Surrogate-model predictions

zinc-blende InP (space group F-43m), Ti_In-V_In pair
functional: estimated HSE06
remark: shallow levels aren't counted
position of the +1/0 level above the VBM: 0.24 eV

Al2O3, Ru_int in charge state +2, θ-phase
functional: surrogate HSE06
kinetic barrier to long-range diffusion: 1.3 eV

α-quartz SiO₂, vanadium at an interstitial site adjacent to Hf replacing Si
functional: surrogate hybrid DFT (HSE06)
remark: shallow levels aren't counted
E_CBM - E(0/+): 2.51 eV

β-SiC, interstitial C next to interstitial Li
functional: ML-predicted HSE06
complex binding energy with E_F at mid-gap: 0.5 eV

beta-Si3N4 (space group P63/m), substitutional Sn on the Si site next to substitutional C on the N site
functional: ML-predicted HSE06
remark: shallow levels aren't counted
(-1/-3) level measured from the valence band maximum: 4.9 eV

Hf0.5Zr0.5O2 in hafnia's polar orthorhombic form, with Hf and Zr in alternate (001) planes, Y on the Zr sublattice as a nearest neighbour of Na occupying one Hf site
functional: ML-estimated HSE06
binding energy for all-neutral constituents: 0.86 eV

wurtzite GaN (space group P63mc), nearest-neighbor pair of arsenic substituting for nitrogen and an Ag_Ga substitution
functional: surrogate HSE06
pair binding energy (Ag_Ga(-1) + As_N(0) → Ag_Ga–As_N(-1)): 0.82 eV

tetragonal SrTiO3, first-neighbour pair formed by a single Ni interstitial and the Li-on-Sr substitution
functional: ML-estimated HSE06
remark: shallow levels aren't counted
+1/0 charge-state transition energy above the VBM: 1.87 eV

ferroelectric orthorhombic HfO2, nearest-neighbor pair of Sr at a Hf site and a Ni_Hf substitution
functional: ML-estimated HSE06
remark: shallow levels aren't counted
transition level above valence band (0/-1): 1.43 eV

α-quartz GeO2 (space group P3121), nearest-neighbour pair of the Se-on-O substitution and Te occupying one O site
functional: ML-HSE06
binding energy evaluated at the host's own trapped hole's level: -0.53 eV

wurtzite BeO, Na on Be's site next to a vacancy of O
functional: ML-estimated HSE06
remark: shallow levels aren't counted
ε(+1/0) − E_V: 4.97 eV

zircon, ZrSiO4, Si monovacancy in the first coordination shell of a single Sc atom replacing Si
functional: surrogate HSE06
binding energy (positive if they attract) (Sc_Si(0) + v_Si(0) → Sc_Si–v_Si(0)): 1.28 eV

wurtzite AlN, Te in interstitial configuration in the -2 charge state
functional: ML-predicted r2SCAN
migration energy: 1.32 eV

silicon, complex of a chromium atom at an interstitial site and a fluorine interstitial
functional: surrogate HSE06
binding energy with the Fermi level at the valence band's top: -0.07 eV

rock-salt MgO, vacant O site and the Te_O substitutional defect side by side
functional: ML-HSE06
binding energy, neutral complex from neutral partners: 0.76 eV

germanium, complex of a C_i interstitial and interstitial H
functional: ML-predicted HSE06
remark: shallow levels aren't counted
transition level above valence band (+1/0): 0.27 eV

monoclinic ZrO2, Zn_Zr substitution next to interstitial copper
functional: ML-estimated HSE06
binding energy (positive if they attract) (Fermi level at the host's own trapped hole's level): 0.32 eV

bixbyite Sc2O3, Cr_i defect and Be at an interstitial site on neighbouring sites
functional: ML-HSE06
remark: shallow levels aren't counted
energy of the +3/+2 transition above the valence band top: 3.36 eV

InGaZnO4 (space group P2/m), As(i) in charge state -1, ordered crystalline
functional: ML-estimated r2SCAN
diffusion barrier: 0.78 eV

zinc-blende GaSb (space group F-43m), single B atom replacing Ga in the first coordination shell of the B-on-Ga substitution
functional: ML-HSE06
binding energy for E_F pinned at the valence band's top: -0.13 eV

β-Ga2O3, first-neighbour pair formed by a single As atom replacing O and an extra Li atom between lattice sites
functional: ML-predicted HSE06
remark: shallow levels aren't counted
transition level above valence band (+1/0): 2.18 eV

bulk 2H-WSe2, Ag on W's site next to N on Se's site
functional: ML-estimated HSE06
remark: shallow levels aren't counted
-2/-3 thermodynamic level (from VBM): 1.35 eV

ceria (CeO2) (space group Fm-3m), extra, interstitial sodium atom beside tin in place of one cerium atom
functional: ML-HSE06
neutral binding energy: 0.79 eV

ZnTe, interstitial Al atom [+3], zinc-blende
functional: surrogate r2SCAN
migration barrier: 1.19 eV

bixbyite In2O3, vacant In site beside Nb at an In site
functional: estimated HSE06
pair binding energy at total charge +2: 0.97 eV

bixbyite Y2O3, 1NN complex of Se at a site normally held by O with substitutional Mg on the Y site
functional: surrogate HSE06
binding energy for Mg_Y(-1) + Se_O(+2) → Mg_Y–Se_O(+1): 1.81 eV

2H-MoS2 (space group P63/mmc), nearest-neighbour pair of As substituting for Mo and the Ni interstitial
functional: ML-predicted HSE06
stabilization energy of the pair in As_Mo(-1) + Ni_i(+1) → As_Mo–Ni_i(0): 0.81 eV

TiO2, W on interstitial sites [+2], anatase
functional: ML-predicted r2SCAN
migration energy: 1.76 eV

hexagonal La2O3, nickel at a lanthanum site next to substitutional oxygen on the lanthanum sublattice
functional: surrogate HSE06
complex binding energy, Ni_La(-2) + O_La(-5) → Ni_La–O_La(-7): -0.33 eV

CaF2 (space group Fm-3m), N_F-O_F pair
functional: estimated HSE06
binding energy of the pair in charge state +1: 1.89 eV

Au (space group Fm-3m), germanium migration by the vacancy mechanism, fcc, on Au's site, paired with a vacancy of Au
functional: ML-estimated r2SCAN
migration barrier: 0.3 eV

cubic BN, Cl atom at an interstitial site paired with a Cu_i interstitial
functional: ML-estimated HSE06
complex binding energy for total charge +3: -1.06 eV